Surrogate-model predictions for possibly hypothetical materials

compound	symmetry	theory	ε_inf
Tl3Pb2US6	C2/m, no. 12	ML-r2SCAN and r2SCAN+rVV10	9
GaB15As8P8	C2, no. 5	ML-r²SCAN	10
Li3Zn3Sb2P13	I212121, no. 24	ML-HSE06	9
RbNa(SH)2	I4/m, no. 87	ML-HSE06	2.9
Ta2MnVO8	P42212, no. 94	ML-HSE06	5.2
Sc6TiAg9Br2F27	Cmc21, no. 36	ML-r2SCAN+U+rVV10 and HSE06	2.8
Li2CuF6	P42/mnm, no. 136	ML-HSE06	3.1
Pd6Ga2S9	F222, no. 22	ML-HSE06	9
Li8CdCuO6	P-3m1, no. 164	ML-r²SCAN	3.7
CdZn3(CN2)4	I-42m, no. 121	ML-r2SCAN and r2SCAN+rVV10	3.6
NaCoS2	P63/mmc	ML-r2SCAN+U	9
Hf5Co2Ni3Bi6	P2/m	ML-HSEsol	17